Output of a DFT surrogate for possibly hypothetical materials:

KLiBe2F6 (potassium lithium beryllium fluoride) in #15, fluorine vacancy (V_{F}) by ML-r²SCAN with HSE06 band edges (remark: further charges may be stable) => transition level above valence band (0/-1) 8.56 eV
yttrium oxyfluoride in #129, vanadium replacing yttrium by ML-r²SCAN with HSE06 band edges (remark: further charges may be stable) => transition level above valence band (0/-1) 4.18 eV
CdS2O6F2 in P4mm, S vacancy by ML-DD-RSH-CAM (remark: further charges may be stable) => transition level above valence band (0/-1) 5.84 eV
ZnSb4 (zinc antimonide) in #92, oxygen replacing antimony (O_{Sb}) by ML-HSE06 (remark: further charges may be stable) => transition level above valence band (0/-1) 0.28 eV
K2Ge2Si2O7 in #164, copper replacing oxygen (Cu_{O}) by ML-r²SCAN with HSE06 band edges (remark: further charges may be stable) => transition level above valence band (0/-1) 2.98 eV
Ca3Pd2O6 (calcium palladium oxide) in #15, iron replacing oxygen (Fe_{O}) by ML-HSE06 (remark: further charges may be stable) => transition level above valence band (0/-1) 1.89 eV
AgLiYInSe4 in #82, lithium vacancy (V_{Li}) by ML-HSE06 (remark: further charges may be stable) => transition level above valence band (0/-1) 0.17 eV
ordered Hf0.75Ti0.25O2 in #2, zinc replacing titanium (Zn_{Ti}) by ML-r²SCAN with HSE06 band edges (remark: further charges may be stable) => transition level above valence band (0/-1) 1.01 eV
scandium(III) selenide in #12, tellurium replacing selenium (Te_{Se}) by ML-r²SCAN with HSE06 band edges (remark: further charges may be stable) => transition level above valence band (0/-1) 1.82 eV
ordered In1.5Al0.5O3 in #148, magnesium replacing aluminum (Mg_{Al}) by ML-r²SCAN with HSE06 band edges (remark: further charges may be stable) => transition level above valence band (0/-1) 0.82 eV
Pb3C7S6N7 in #159, sulfur vacancy (V_{S}) by ML-r²SCAN with HSE06 band edges (remark: further charges may be stable) => transition level above valence band (0/-1) 2.18 eV
KCaInCl6 in P-31c, interstitial Cl by ML-r²SCAN+rVV10 with HSE06 band edges (remark: further charges may be stable) => transition level above valence band (0/-1) 2.35 eV
ordered Mg0.5Cd0.5Te in #31, lithium replacing magnesium (Li_{Mg}) by ML-HSE06 (remark: further charges may be stable) => transition level above valence band (0/-1) 0.18 eV
BeSe in Fm-3m, Li on Be's site by ML-HSE06 (remark: further charges may be stable) => transition level above valence band (0/-1) 0.00 eV
Mg2GaAsN4 in #31, antisite magnesium on the gallium sublattice (Mg_{Ga}) by ML-DD-RSH-CAM (remark: further charges may be stable) => transition level above valence band (0/-1) 1.13 eV
ScGaSiO5 in #5, scandium vacancy (V_{Sc}) by ML-r²SCAN with HSE06 band edges (remark: further charges may be stable) => transition level above valence band (0/-1) 1.63 eV